Calculated results with some random noise added

We ran approximate HSE06 on Cu on interstitial sites [+1] in TiO2 (rutile) and found that its rate-limiting migration barrier (along [0 0 1]) is 0.36 eV.
We ran approximate HSE06 on the -1 state of vacancy-mediated Sc_Mg (V_Mg partner) in MgO [Fm-3m] (rock-salt) and found that its hopping barrier for long-range diffusion (in all three dimensions) is 2.89 eV.